{"formula": "SrGaS3", "sg": "Pbca", "case": "Zn on Ga's site, in the growth that favours it most", "xc": "ML-r²SCAN+rVV10 with HSE06 band edges", "remark": "further charges may be stable", "E_form (EF at midgap) [eV]": 0.20}
{"formula": "SrGeN2", "sg": "P2_1/c, monoclinic", "case": "N interstitial (N_i), Δμ at the growth limit of lowest defect ΔHf", "xc": "ML-r²SCAN with HSE06 band edges", "remark": "further charges may be stable", "E_form (EF at midgap) [eV]": 3.47}
{"formula": "Sr3Ga3SbSi2O14", "sg": "P321, trigonal", "case": "H interstitial (H_i)", "xc": "an ML model of the study of a defect (r²SCAN, against HSE06's band edges)", "remark": "further charges may be stable", "energy of formation of the defect with the Fermi energy at the gap centre, in the growth limit that favours it [eV]": 0.46}
{"formula": "Sr2GeSe4", "sg": "Ama2, orthorhombic", "case": "Zn at the Ge position (Zn_Ge), Δμ at the growth limit of lowest defect ΔHf", "xc": "ML-r²SCAN+rVV10 with HSE06 band edges", "remark": "further charges may be stable", "E_form (EF at midgap) [eV]": 1.49}
{"formula": "AcBiO3", "sg": "C2/c, monoclinic", "case": "Cl at the O position (Cl_O), Δμ at the growth limit of lowest defect ΔHf", "xc": "ML-r²SCAN with HSE06 band edges", "remark": "further charges may be stable", "E_form (EF at midgap) [eV]": 1.23}
{"formula": "BaGaAlS4", "sg": "P4/nbm, tetragonal", "case": "As at the S position (As_S), Δμ at the growth limit of lowest defect ΔHf", "xc": "ML-r²SCAN with HSE06 band edges", "remark": "further charges may be stable", "E_form (EF at midgap) [eV]": 1.49}
{"formula": "Mg6Cd3Ag2SnSe2S10", "sg": "P-1, triclinic", "case": "As at the Se position (As_Se)", "xc": "an ML model of the study of a defect (r²SCAN, against HSE06's band edges)", "remark": "further charges may be stable", "energy of formation of the defect with the Fermi energy at the gap centre, in the growth limit that favours it [eV]": 1.69}
{"formula": "enargite-type copper thiophosphate", "case": "Ga at the Cu position (Ga_Cu), Δμ at the growth limit of lowest defect ΔHf", "xc": "ML-r²SCAN with HSE06 band edges", "remark": "further charges may be stable", "E_form (EF at midgap) [eV]": 2.30}
{"formula": "CdIn2GeAs4", "sg": "I-42m, tetragonal", "case": "Al at the Ge position (Al_Ge), Δμ at the growth limit of lowest defect ΔHf", "xc": "ML-r²SCAN+rVV10 with HSE06 band edges", "remark": "further charges may be stable", "E_form (EF at midgap) [eV]": 0.40}
{"formula": "Ca4P6O19", "sg": "P-1", "case": "Ca vacancy, in the growth that favours it most", "xc": "ML-r²SCAN with HSE06 band edges", "remark": "further charges may be stable", "E_form (EF at midgap) [eV]": -0.47}
{"formula": "Ba2Mg(BO3)2", "sg": "R-3m, rhombohedral", "case": "Li at the Mg position (Li_Mg), Δμ at the growth limit of lowest defect ΔHf", "xc": "ML-r²SCAN with HSE06 band edges", "remark": "further charges may be stable", "E_form (EF at midgap) [eV]": -1.04}
{"formula": "Ca3MgSc16O28", "sg": "C2/m, monoclinic", "case": "F at the O position (F_O), Δμ at the growth limit of lowest defect ΔHf", "xc": "ML-r²SCAN with HSE06 band edges", "remark": "further charges may be stable", "E_form (EF at midgap) [eV]": -1.42}